Compound  Method  Remark  Electron injection barrier [eV]
antimony(01-12)–bismuth selenide monolayer interface  ML-r2SCAN+rVV10 with HSE06 band edges  this method failed a lab check  -0.73
lead(111)–MoSi2N4 monolayer interface  ML-r2SCAN+rVV10 with HSE06 band edges  this method failed a lab check  0.11
gold(100)–WSi2N4 monolayer interface  ML-r2SCAN+rVV10 with HSE06 band edges  this method failed a lab check  1.48
zinc(10-10)–molybdenum ditelluride monolayer interface  ML-r2SCAN+rVV10 with HSE06 band edges  this method failed a lab check  0.61
aluminum(110)–gallium(II) sulfide monolayer interface  ML-r2SCAN+rVV10 with HSE06 band edges  this method failed a lab check  0.48
iridium(111)–zirconium diselenide monolayer interface  ML-r2SCAN+rVV10 with HSE06 band edges  this method failed a lab check  0.47
indium(101)–platinum ditelluride monolayer interface  ML-r2SCAN+rVV10 with HSE06 band edges  this method failed a lab check  0.60
monolayer BiOBr on TiTe2  ML-r2SCAN+rVV10 with HSE06 band edges  this method failed a lab check  0.13
monolayer BiOBr on IrO2(110)  ML-r2SCAN+rVV10 with HSE06 band edges  this method failed a lab check  0.07
monolayer MoSSe (Se side down) on Pb(110)  ML-r2SCAN+rVV10 with HSE06 band edges  this method failed a lab check  0.55
nickel disilicide (111)–α-In2Se3 monolayer (octahedral indium down) interface  ML-r2SCAN+rVV10 with HSE06 band edges  this method failed a lab check  -0.44
ruthenium(0001)–platinum diselenide monolayer interface  ML-r2SCAN+rVV10 with HSE06 band edges  this method failed a lab check  1.13
monolayer PdSe2 on Ag(110)  ML-r2SCAN+rVV10 with HSE06 band edges  this method failed a lab check  0.69
monolayer MoSSe (S side down) on TiN(100)  ML-r2SCAN+rVV10 with HSE06 band edges  this method failed a lab check  0.14
niobium nitride (100)–tin selenide monolayer interface  ML-r2SCAN+rVV10 with HSE06 band edges  this method failed a lab check  0.33
indium(001)–palladium diselenide monolayer interface  ML-r2SCAN+rVV10 with HSE06 band edges  this method failed a lab check  0.65
silver(111)–zirconium triselenide monolayer interface  ML-r2SCAN+rVV10 with HSE06 band edges  this method failed a lab check  0.32
nickel(100)–α-In2Se3 monolayer (octahedral indium down) interface  ML-r2SCAN+rVV10 with HSE06 band edges  this method failed a lab check  0.02
zirconium silicon sulfide–zirconium nitride chloride monolayer interface  ML-r2SCAN+rVV10 with HSE06 band edges  this method failed a lab check  0.34
nickel disilicide (111)–zirconium triselenide monolayer interface  ML-r2SCAN+rVV10 with HSE06 band edges  this method failed a lab check  0.35
iridium ditelluride–α-In2Se3 monolayer (tetrahedral indium down) interface  ML-r2SCAN+rVV10 with HSE06 band edges  this method failed a lab check  0.96
monolayer ZrS3 on Zn(0001)  ML-r2SCAN+rVV10 with HSE06 band edges  this method failed a lab check  0.09
monolayer MoSSe (Se side down) on Mo(111)  ML-r2SCAN+rVV10 with HSE06 band edges  this method failed a lab check  0.78
tantalum carbide (100)–titanium trisulfide monolayer interface  ML-r2SCAN+rVV10 with HSE06 band edges  this method failed a lab check  0.10